Approximate values: calculated results with some random noise added.

When boron substituted for aluminum or gallium at the interface between Al0.25Ga0.75N and the GaN(0001) substrate (sheet concentration of 2.85×10¹⁴ atoms/cm²) is treated with approximate HSE06, the bulk-to-interface segregation energy ΔE_seg (Al0.25Ga0.75N bulk reference) is about 0.1 eV.
If approximate r²SCAN is used for the hydrogen interstitial defect at the interface formed by GaAs on the (001) face of germanium (sheet concentration of 0.78×10¹⁴ atoms/cm²) (remark: another sort of site lies lower), the resulting bulk-to-interface segregation energy ΔE_seg (GaAs bulk reference) is about -0.50 eV.
Within the approximate r²SCAN approximation, the migration barrier for 3D percolation for Na diffusing interstitially in O3 Sr1 Ti1 (#140, tetragonal, charge state +1) takes the value about 1.40 eV.
When an In2Se3-tet/MgAl2Se4 heterobilayer (remark: this method failed a lab check: barrier for holes) is treated with approximate r2SCAN+rVV10 with HSE06 band edges, the hole barrier from the bottom layer into the top layer is about 0.1 eV.
Going by approximate r²SCAN, the bulk-to-interface segregation energy ΔE_seg (Si0.5Ge0.5 bulk reference) for the lithium interstitial defect at the interface formed by Si0.5Ge0.5 on the (110) face of silicon (sheet concentration of 0.6×10¹⁴ atoms/cm²) (remark: the alloy is an ordered stand-in) should be -0.01 eV.
Modelling the H_i–Al_Mg pair in B1 MgO with approximate PBE0, one finds that the (2+/0) charge transition level above the VBM is 4.84 eV.
For F on C's site next to vanadium (V, which isn't a vacancy) on Si's site in 4H-SiC (P63mc), the binding energy (F_C (q = 0) + vanadium_Si (q = -1) -> (F_C-vanadium_Si) (q = -1), positive if bound) expected from approximate r²SCAN is 1.91 eV.
For the F_O–F_O pair in C-type Y2O3, we find the approximate PBE0 binding energy (F_O (q = -1) + F_O (q = -1) -> (F_O-F_O) (q = -2), positive if bound) to be about -0.26 eV.
Approximate r²SCAN E_rel (As site, GaAs interior, main interface site = 0) for S in place of As or P at the interface of In0.5Ga0.5P on GaAs(001) (1.56×10¹⁴ per cm²): 0.2 eV.
Next is the V_P–Cd_Ga pair in zinc-blende GaP, where approximate r²SCAN puts the (2+/0) charge transition level above the VBM at about -0.05 eV.
The value we adopt for the approximate r2SCAN with HSE06 band edges barrier height ΦBp of ScAl3 on a 4H-SiC(0001) substrate (remark: this method failed its lab check) is about 2.1 eV.
The energy of segregation per defect obtained with approximate r²SCAN for a Σ13(134) grain boundary in Cu with C in hole 1 and C for its tight atom is -1.30 eV.
The approximate PBE0 prediction for the (-/2-) charge transition level above the VBM of the Si_Zr–Hf_Zr pair in m-ZrO2 (remark: some electrons of Hf_Zr–Si_Zr(-2) may be the host's own) is about 5.23 eV.
Entry for the Cu_i–La_Al pair in alpha-Al2O3 (remark: La_Al–Cu_i(+4) may not be converged): approximate PBE0 (4+/3+) charge transition level above the VBM = 0.06 eV.
Approximate r2SCAN+rVV10 with HSE06 band edges | a PdS2/MoSeTe heterobilayer (remark: this method failed a lab check: barrier for holes) | hole barrier from the bottom layer into the top layer | about 0.96 eV
[approximate dielectric-dependent hybrid+SOC] The hole barrier from the first layer into the second layer for the interface of β-Al0.25Ga1.75O3 with β-Ga2O3 grown on β-Al0.75Ga1.25O3(−201) (remark: this method failed a lab check: barrier for holes) is -0.1 eV.
As for Ba2ZnN2(110) grown on Zn2PN3(100), the hole barrier from the film into the substrate with approximate r2SCAN+rVV10 with HSE06 band edges comes out at 1.30 eV.
